According to ML-DFT-HSE06, AsO3RbSn [No. 15] has a predicted band gap of 3.17 eV.